Estimates, from a fitted model

# ML-estimated energy gap [electron volts]; ML-estimated linear thermal expansion coefficient [10⁻⁶/K]
OS = 3.51 30.9
Ca3MoTe2O10 = 3.76 13.6
Li4Al4Si19 = 0.79 7.8
P4_2/m AlCdF6 = 7.33 22.4
Cu0.99Ca0.01O = 1.37 9.5
TaZn2BiO6 = 2.90 8.2
Zn0.82Mn0.18S = 3.48 7.1
CuBaSe2 = 1.07 17.1
BaHBrO = 5.83 22.6
Cu2.95SbTe0.04S3.96 = 0.88 10.0
Ba6In2Ge3O15 = 4.00 10.3
Na9Zn4Mn3CN11 = 1.58 18.5
Ba8Nb4Zn3Te3O30 = 3.66 11.3
SnSe0.97S0.03 = 0.87 16.5
NaY0.2La0.8S2 = 3.47 17.4
YbTa0.8Nb0.2O4 = 4.61 7.2
Cmcm CsAgSe = 2.15 29.6
Ga0.91Sb1.09Se0.003 = 0.60 6.9
CaMn4O5 = 3.34 12.9
Fm-3m Zn0.94Cu0.06O = 3.12 9.1
Ti0.94Ga0.06S2 = 0.71 16.6
K2NdO4 = 3.66 22.7
Ti1.9V0.1O3 = 0.33 10.1
PrZn4P3O9 = 4.44 10.2